Estimates, from a fitted model

Columns: ML-estimated melting temperature T_m [kelvin]; ML-estimated ΔH_f [eV/atom]; ML-estimated mean atomic volume [Å³]; ML-estimated Young's modulus [GPa]
PbSc2 = 1889 -0.59 23.6 100
KTeAgSe3 = 703 -0.42 29.1 25
InZn7O6Cl5 = 1288 -1.7 16.71 64
Li3Cd2Si2As5 = 1105 -0.42 20.7 75
K2P2WS9 = 814 -0.73 25.6 21
GdB5 = 2994 -0.52 10.13 250
AsCl5 = 248 -0.59 28.9 12
BeBaH4 = 1012 -0.45 13.05 54
LuO3 = 1599 -2.4 11.53 140
Ca5Ge6O21Se2 = 1362 -2.3 13.35 90
CoAg2Cl4 = 661 -0.8 22.1 21
Zn2K2O3 = 1310 -1.7 15.73 72
BaCu3F8 (Fm-3m) = 1120 -2.5 13.06 65
Co2O3 = 1777 -1.3 8.95 290
Zr0.1Hf0.9C0.82 = 3552 -1.1 13.55 380
Fe5Ti3 = 1631 -0.26 12.99 200